# Neural-network predictions for real and hypothetical materials (not calculations)

LaPt3Sb (P4mm) was studied in ML-r2SCAN meta-GGA, where its plasmonic quality −ε1/ε2 at 633 nm equals 0.19.